Values estimated by a neural network for materials that may not exist:

ML-r2SCAN+rVV10 run on Cs2PuAg2Te4 (space group C2/m) finished: estimated least direct gap with spin-orbit coupling = 0.2 eV
ML-r2SCAN+rVV10 run on tetragonal Br1 O1 Tb1 (space group No. 129) (remark: 4f levels left out) finished: estimated least direct gap with spin-orbit coupling = 4.9 eV
ML-GW (G₀W₀@r2SCAN) run on monoclinic bismuth gallium aluminum oxide (BiGa2AlO6) (space group No. 15) finished: estimated least direct gap with spin-orbit coupling = 4.6 eV
ML-DFT-HSE06 run on orthorhombic strontium thulium titanium oxide (Sr2Tm2TiO7) (space group No. 55) (remark: 4f levels left out) finished: estimated least direct gap with spin-orbit coupling = 4.6 eV
ML-DFT-r2SCAN run on triclinic potassium lithium hafnium sulfide (KLiHfS3) (space group No. 2) finished: estimated least direct gap with spin-orbit coupling = 2.3 eV
ML-r2SCAN+rVV10 run on tetragonal rubidium lithium cadmium telluride (RbLiCdTe2) (space group No. 119) finished: estimated least direct gap with spin-orbit coupling = 1.7 eV
ML-DFT-HSE06 run on AgPtAuO4 (space group Imma) finished: estimated least direct gap with spin-orbit coupling = 1.6 eV
ML-r2SCAN+rVV10 run on Rb2PbCdI6 (space group Fm-3m) finished: estimated least direct gap with spin-orbit coupling = 1.8 eV
ML-DFT-HSE06 run on triclinic bismuth mercury fluoride (Bi2HgF12) (space group No. 2) finished: estimated least direct gap with spin-orbit coupling = 3.6 eV
ML-r2SCAN+rVV10 run on Rb2SrBr4 (space group I-42d) finished: estimated least direct gap with spin-orbit coupling = 4.8 eV
ML-DFT-HSE06 run on NaBa3Sb2H (space group Immm) finished: estimated least direct gap with spin-orbit coupling = 1.2 eV
ML-r2SCAN+rVV10 run on Sr2InAlO5 (space group Cmc21) finished: estimated least direct gap with spin-orbit coupling = 3.5 eV